ML-DFT (r2SCAN) gives Mg6In5CuSn5Au18 (Cm, no. 8) an interband imaginary permittivity ε″ at 1.5 eV of 28.6.